Calculated results with some random noise added

Compound	System	Theory	0/-1 charge-state transition energy above the VBM [eV]
c-Si	Sn on Si's site next to Zn on Si's site	approximate HSE06	0.46